Surrogate-model predictions

monoclinic zirconium dioxide, vacancy-mediated zinc diffusion on the zirconium sublattice, -6 charge state by estimated HSE → migration barrier 2.09 eV
quartz (silicon dioxide) (P3$_2$21), (Hf$_\text{Si}$ + P$_\text{O}$) complex by ML-HSE → binding energy (positive if they attract) (Fermi level at the valence band's top) 3.23 eV
monoclinic HfO2 (P21/c), Li on Hf's site next to interstitial O by ML-HSE → binding energy (positive if they attract) (Li_Hf(0) + O_i(+1) → Li_Hf–O_i(+1)) 1.94 eV
gallium(III) nitride, (B$_\text{Ga}$ + Hf$_\text{Ga}$) complex by ML-HSE → binding energy (positive if they attract) (between neutral defects) 0.16 eV
alpha-aluminum oxide, (Na$_\text{Al}$ + S$_\text{O}$) complex by surrogate HSE (remark: shallow levels aren't counted) → transition level below conduction band (0/-1) 5.36 eV
rutile germania (P4$_2$/mnm), (Si$_\text{Ge}$ + Sn$_\text{Ge}$) complex by ML-predicted HSE → binding energy (positive if they attract) (Fermi level at the valence band's top) 0.04 eV
germanium, interstitial chromium (Cr$_\text{i}$) diffusion, neutral by ML-estimated HSE → migration barrier 0.61 eV
silicon, (N$_\text{Si}$ + Na$_\text{i}$) complex by surrogate HSE (remark: shallow levels aren't counted) → transition level above valence band (+1/0) 0.07 eV
cubic indium(III) oxide, (N$_\text{O}$ + Ti$_\text{In}$) complex by ML-HSE → binding energy (positive if they attract) (N_O(+3) + Ti_In(+1) → N_O–Ti_In(+4)) -0.53 eV
zinc-blende ZnS, (Mg$_\text{Zn}$ + Y$_\text{Zn}$) complex by surrogate HSE (remark: shallow levels aren't counted) → transition level above valence band (+1/-1) 3.21 eV
β-gallium(III) oxide (C2/m), (N$_\text{O}$ + O$_\text{i}$) complex by ML-predicted HSE → binding energy (positive if they attract) (N_O(+3) + O_i(+1) → N_O–O_i(+4)) 1.32 eV
ZnTe (F-43m), Hf on Zn's site next to Zn on Te's site by surrogate HSE (remark: shallow levels aren't counted) → transition level above valence band (+1/0) 2.19 eV